According to ML-r2SCAN, a pair of Ni_Cr and Cr_Ni antisite defects in Ni₉Cr₂V (F-43m) (charge: 0) has a swap energy ΔE_swap for two nearby atoms of 0.0 eV.
According to ML-r²SCAN, without spin-orbit coupling, over all directions, Y₂LaBSb₂O₉ (P2₁/m) has an effective mass of electrons of 1.2 m₀.